Estimates, from a fitted model

Columns: ML-estimated C11 [gigapascals]; ML-estimated formation enthalpy [eV per atom]; ML-estimated Young's modulus [gigapascals]; ML-estimated total thermal conductivity [W/(m K)]
BaGeMn2O6: 194, -2.34, 131, 2.2
Sn0.99Pb0.01O2: 269, -1.98, 262, 78
ScIr2B2C: 361, -0.54, 214, 24
In0.87Sc0.13N (P63mc): 219, -0.34, 147, 19
DyAl3: 133, -0.45, 132, 48
Ni54Mn23Ga23: 151, -0.32, 116, 27
Sr5As3: 80, -1.19, 55, 1.3
PbNaF3: 76, -2.56, 49.7, 1.0